Formula; Space group; System; Theory; Remark; Result
GeSi7; R3m; at 300 K; ML-DFT-r2SCAN; -; κ_L (isotopically pure) 72 W/m-K
AmOCl; No. 149; -; ML-DFT-r2SCAN; -; estimated bandgap energy 0.12 eV
Ti3AlC(100) grown on Rb2HgO2(001); -; -; ML-r²SCAN+rVV10; this method failed a lab check; work of separation 1.73 J/m2
Ho2TeWSeS6; No. 9; -; ML-DFT-r2SCAN; -; bulk modulus B_0 33.0 GPa
(-143) RbGaSi3O8 surface; No. 2; -; ML-DFT-r2SCAN; -; E_vac − E_VBM 6.32 eV
(0001) Li4ZnN2 surface; No. 166; from the bulk band edges; ML-DFT-r2SCAN; -; E_vac − E_VBM 2.92 eV
IrPd5Al6; Immm; (112) surface; ML-DFT-r2SCAN; -; E_ad of H using r²SCAN -0.42 eV
C5H5MgN3O6; Pm; -; ML-DFT-HSE06; -; estimated bandgap energy 4.81 eV
H2ZnSnS4; No. 31; -; ML-DFT-HSE06; -; estimated bandgap energy 2.56 eV
(120) NiV2O6 surface; No. 80; from the bulk band edges; ML-r²SCAN+U; -; E_vac − E_VBM 8.49 eV
amorphous (SiO2)0.481(Na2O)0.167(ZrO2)0.284(B2O3)0.068; -; -; ML-r²SCAN+rVV10; a learned potential made the glass; E 62 GPa
Sc3Co7Ga2; No. 166; -; ML-DFT-r2SCAN; -; bulk modulus B_0 139 GPa
Fe5RhB2O12; No. 11; -; ML-r²SCAN+U and HSE06; -; static dielectric constant ε_0 13.3
β-Al0.5In0.5GaO3/β-Al0.25In0.25Ga1.5O3 on β-Al0.25In0.25Ga1.5O3(010); -; -; an ML model of a dielectric-dependent hybrid+SOC; this method failed a lab check; hole barrier from β-Al0.5In0.5GaO3 into β-Al0.25In0.25Ga1.5O3 0.18 eV
SrxCa1−xSnO3 (x = 0.5)–La0.5Y0.5Sc0.75In0.25O3 heterointerface (substrate: BaTiO3(001)); -; -; an ML model of a dielectric-dependent hybrid+SOC; this method failed a lab check; hole barrier from Sr0.5Ca0.5SnO3 into La0.5Y0.5Sc0.75In0.25O3 -0.79 eV
KNbO3/Na0.5Ag0.5SbO3 on GdScO3(001); -; -; an ML model of a dielectric-dependent hybrid+SOC; this method failed a lab check; hole barrier from KNbO3 into Na0.5Ag0.5SbO3 -0.57 eV